All results below come from a machine-learned surrogate that estimates what the named method would give; none is a calculation or measurement. Some random noise has been added.

In the case of an interstitial Pd atom at an interface site in the titanium monosilicide/SiGe(110) stack (remark: an idealized interface), the interface segregation energy (lowest-energy interface site minus semiconductor bulk site) from ML-r2SCAN is -1.51 eV.
Within the ML-r2SCAN+rVV10 approximation, the relaxed film-substrate work of separation for rhodium(111) in contact with zinc oxide (10-10) across an interface containing 0.19 ML of N (remark: this method failed a lab check: a work of adhesion's change between two substrates) takes the value 1.49 J/m2.
[ML-HSE06] The binding energy E_b for neutral defects (energy cost of separating the pair) for Au on Hf's site next to vanadium on Hf's site in HfO2 (Pca21) is 4.3 eV.
In the ML-r2SCAN description of Zn substituting for Si where yttrium oxide meets silicon(001) (remark: an idealized interface; a learned potential made the glass), the interfacial segregation energy (energy at the preferred interface site, taking the semiconductor interior as zero) is 0.08 eV.
Applied to a B–Sc defect pair (Bᵢ–Scᵢ) in zinc blende SiGe (F4̄3m, #216, ordered alloy structure), ML-HSE06 gives the association energy (neutral defects, positive if bound) as 2.0 eV.
For molybdenum disulfide monolayer containing one Mn atom adsorbed on the sheet and one Ba atom in place of a host Mo atom as nearest neighbours, the neutral-pair binding energy (positive when the pair is more stable than its separate neutral parts) at the ML-HSE06 level of theory is 2.6 eV.
